Surrogate-model predictions

estimated r2SCAN gives Mn interstitial in charge state 0 in SiC (3C) a long-range migration barrier of 2.44 eV.